crystal, functional, remark, Young's modulus (Y) [GPa]
amorphous Sn15.7In14.3Hf4Zn2.6O63.4, ML-r²SCAN+rVV10, a learned potential made the glass, 120
amorphous Al32.6La4Hf3.6O55N4.8, ML-r²SCAN+rVV10, a learned potential made the glass, 144
"amorphous molybdenum-phosphorus-tellurium (53 at.% Mo, 24 at.% P and 23 at.% Te)", ML-r2SCAN meta-GGA, a learned potential made the glass; the modulus is about 15% above a fully relaxed glass's, 93
amorphous As18Sb12Ge8Se62, ML-r²SCAN+rVV10, a learned potential made the glass, 15.8